Surrogate-model predictions

compound; space group; system; theory; result
α-quartz SiO2; -; P replacing a Si atom paired with Re substituting for Si; ML-estimated HSE06; charge-neutral pair binding energy 2.03 eV
sinoite (Si2N2O); -; P on Si's site next to interstitial Cr; estimated HSE06; binding energy (attraction positive) for P_Si(+1) + Cr_i(+1) → P_Si–Cr_i(+2) -0.67 eV
4H-SiC; -; F at a site normally held by C in the first coordination shell of one Au atom in place of a host Si atom; surrogate HSE06; neutral binding energy 5.43 eV
cubic Sc2O3; Ia-3; nearest-neighbor pair of Mg on the Sc site and B replacing a Sc atom; surrogate HSE06; binding energy of the +1 complex 0.86 eV
sphalerite ZnSe; -; F on Se's site next to N on Se's site; ML-HSE06; neutral complex dissociation energy 2.95 eV
tetragonal SrTiO3; -; nearest-neighbour configuration of one Sr atom in place of a host O atom and a single Ge atom replacing Ti; estimated HSE06; pair binding energy (Ge_Ti(0) + Sr_O(+6) + h⁺ → Ge_Ti–Sr_O(+7)) 0.62 eV
SiGe, ordered as zinc blende (the real alloy is random); -; F interstitial directly beside a single Sc atom replacing Ge; ML-estimated HSE06; Fermi-level-dependent binding energy at the valence band's top 1.03 eV
Hf0.5Zr0.5O2 in hafnia's polar orthorhombic form, with Hf and Zr in alternate (001) planes; -; Zn replacing a Hf atom next to a Hf interstitial; ML-HSE06; binding energy associated with Zn_Hf(-2) + Hf_i(+2) → Zn_Hf–Hf_i(0) 2.05 eV
fluorite CaF2; -; O in place of one F atom next to a V_Ca vacancy; ML-predicted HSE06; complex binding energy with E_F at mid-gap -0.22 eV
β-Ga2O3; C2/m; In_Ga-Cr_i pair; ML-HSE06; stabilization energy of the pair in In_Ga(0) + Cr_i(+3) → In_Ga–Cr_i(+3) -0.07 eV
crystalline InGaZnO4, with Ga and Zn ordered in rows; -; strontium replacing a gallium atom paired with zirconium replacing an indium atom; ML-HSE06; neutral-state association energy 2.72 eV
germanium; -; nearest-neighbour configuration of substitutional Ga on the Ge site and an extra Cl atom between lattice sites; estimated HSE06; binding energy with pair and constituents neutral 1.32 eV